# A fitted model's guesses for materials that may not exist (not first-principles results)

With an ML model of a dielectric-dependent hybrid + SOC, we obtain for β-AlGaO3/β-In0.5Ga1.5O3 on β-Ga2O3(010) (remark: this method failed a lab check) an electron barrier from the first layer into the second layer of -1.58 eV.
Calculations on Ni2AsTe [P-6m2] with ML-r²SCAN yield a K0 of 123 GPa.
Calculations on amorphous Si55Y27La18 oxide with ML-r²SCAN (remark: a learned potential made the glass) yield a DC dielectric constant of 11.1.
Calculations on orthorhombic Na8Te3SI24 [P2_12_12_1, orthorhombic] with ML-HSE yield a predicted energy band gap of 1.85 eV.
With ML-r2SCAN+rVV10, we obtain for glassy In2O3-HfO2-ZrO2-SiO2 (molar ratio 39.9:29.4:23.8:7) (remark: a learned potential made the glass) a mass per unit volume of 6.97 g/cc.
With ML-r²SCAN, we obtain for Ca2TaN3 [Cmc21] a predicted energy band gap of 3.11 eV.
With ML-r²SCAN, we obtain for tetragonal U2O2Te (001) [I4/mmm, tetragonal] an E_vac − EF of 4.37 eV.
With ML-r2SCAN+rVV10, we obtain for Ti and Se on each other's sites in TiSe2 [I4/mcm] (charge: 0) a total energy change on exchanging the positions of two nearby atoms of 5.30 eV.
With ML-r2SCAN+rVV10, we obtain for double-layer TaRh2 (remark: this method failed a lab check) a work of adhesion of 0.405 J m⁻².
With ML-r²SCAN, we obtain for hexagonal DyPtAu (20-21) [P-62m, hexagonal] an E_vac − EF of 3.83 eV.
With ML-RPBE, we obtain for monoclinic TiBa40Zn7 (010) [Cm, monoclinic] a ΔE_O (RPBE) of -2.53 eV.
Calculations on trigonal LuYO2S [P3m1, trigonal] with ML-r²SCAN (remark: without LO-TO splitting) yield a highest phonon wavenumber at q = 0 (without LO–TO splitting) of 498 cm⁻¹.
Calculations on monoclinic InCrTe3 [P2_1/m, monoclinic] with ML-r2SCAN+rVV10 yield a formation energy from the elements of -0.39 eV/atom.
Calculations on Sc3Al [P4/mmm] with ML-r²SCAN yield a plasma frequency of 2.99 eV.
Calculations on Pb(111) on Zr-ended SrZrO3(101) (orthorhombic perovskite structure) with ML-r2SCAN+rVV10 with HSE06 band edges yield an electron barrier height of 1.97 eV.
With ML-r²SCAN, we obtain for a neutral O vacancy in Ti3O [R32] (O-rich) an E_form of 6.31 eV.
Calculations on tetragonal Mg3Cd4Se6I2 [P4/mmm, tetragonal] with ML-r2SCAN+rVV10 yield a shear elastic modulus of 18.7 GPa.
Calculations on glassy TiO2-Al2O3-Nb2O5-Ta2O5 (molar ratio 55.1:25.4:15.2:4.3) with ML-r2SCAN+rVV10 (remark: a learned potential made the glass) yield a mass per unit volume of 4.21 g/cc.
Calculations on the PtS2 monolayer/Bi(0001) interface with ML-r2SCAN+rVV10 with HSE06 band edges (remark: this method failed a lab check) yield an electron barrier height of 0.48 eV.
Calculations on hexagonal CaAlSbTe [P6_3mc, hexagonal] with ML-r2SCAN+rVV10 yield an electron effective mass m* of 0.36 m₀.
Calculations on a neutral missing platinum atom in tetragonal CaPd2Pt2 [I4/mmm, tetragonal] (Pt-rich) with ML-r²SCAN yield an E_form of 1.19 eV.
Calculations on Sn(100) on ZnTiO3(0001) (ilmenite structure) with ML-r2SCAN+rVV10 with HSE06 band edges yield an electron barrier height of 1.79 eV.
Calculations on cubic MgPd(110) on an α-BaCu2S2(101) substrate with ML-r2SCAN+rVV10 (remark: this method failed a lab check) yield an interfacial work of separation of 1.47 J m⁻².
With ML-r²SCAN, we obtain for BaLi3HfTi3S8 [R-3m] a formation energy from the elements of -1.72 eV/atom.